At the ML-r2SCAN+rVV10 level, rhombohedral BeCO3 (R-3c, #167) shows a B0 of 159 GPa.

According to ML-r2SCAN meta-GGA, orthorhombic BaCaAuSi3 (Fmmm, #69) has a B0 of 67 GPa.

According to ML-r2SCAN+rVV10, tetragonal CsIr4Ge3 (P4/mmm, #123) has a B0 of 70 GPa.

At the ML-r2SCAN+rVV10 level, trigonal CaMgZnAs2 (P3m1, #156) shows a B0 of 61 GPa.

According to ML-DFT (PBEsol), tetragonal V6TcRh (I4/mmm, #139) has a B0 of 242 GPa.

According to ML-r2SCAN meta-GGA, orthorhombic Li3PtCu5Sn3 (Cmc2_1, #36) has a B0 of 94 GPa.

At the ML-r2SCAN meta-GGA level, hexagonal Ba2Mg2AgAs3 (P6_3/mmc, #194) shows a B0 of 49.7 GPa.

At the ML-r2SCAN meta-GGA level, Cd3ZnO4 (P-43m) shows a B0 of 117 GPa.